These calculated values have been blurred a little, so none is exact.

The approximate DFT (r2SCAN) energy required to form a vacancy for Re migration by the vacancy mechanism in Pt (Fm-3m, fcc, on Pt's site, paired with a vacancy of Pt) is about 0.3 eV.
In the approximate r2SCAN+rVV10 description of monolayer HfSe2 on TiS2, the unrelaxed work of separation W_sep is 0.4 J/m².
What does approximate hybrid DFT (HSE06) give for the transition level ε(2+/0) measured down from the CBM of the Si_{Al}–Zr_{Al} center in α-Al2O3? 2.1 eV.
For Pb-doped Ru at 400 K, approximate DFT (r2SCAN) gives the Gibbs energy of GB segregation as -0.9 eV.
The value we adopt for the approximate hybrid DFT (HSE06) association energy (energy cost of separating the pair) for neutral defects of the Be_{Ga}–Cl_{O} center in β-Ga2O3 (C2/m) is 4.19 eV.
The entry for the interface of Ge on Si0.25Ge0.75(001) (remark: the alloy is an ordered stand-in) records the approximate hybrid DFT (HSE06) valence band offset (Ge relative to Si0.25Ge0.75) as about 0.3 eV.
Q: What is the approximate DFT (r2SCAN) maximum E_saddle among steps that move the dopant for diffusion of the Re_{Au}-V_{Au} complex in Au (Fm-3m, fcc)? A: about 1.5 eV.
The metastable transition level ε(+/0) measured from the VBM obtained with approximate DFT (r2SCAN) for the In_{Zn}–V_{Se} center in zincblende ZnSe (F-43m) is 1.81 eV.
According to approximate r2SCAN+rVV10 with HSE06 band edges, the valence band offset (bottom layer relative to the top layer) for the WSTe/HfNBr vdW heterojunction (remark: this method failed a lab check: barrier for holes) equals about -2.62 eV.
The approximate r2SCAN+rVV10 result for the work of separation per unit area of P-3m1 Mg3Sb2(10-11) on P-3m1 CaMg2Bi2(0001) is about 0.78 J/m².
Entry for diffusion of the Ru_{Ni}-V_{Ni} complex in NiSi (Pnma, orthorhombic): approximate DFT (r2SCAN) maximum E_saddle among steps that move the dopant = 2.89 eV.
